melt-quenched amorphous Ni56W32Fe12 (at.%) by ML-DFT (r2SCAN) (remark: a learned potential made the glass) => mass density (ρ) 13.2 g/cc
glassy SiO2–ZrO2 (67 mol% SiO2, 33 mol% ZrO2) by ML-r2SCAN+rVV10 (remark: a learned potential made the glass) => mass density (ρ) 3.1 g/cc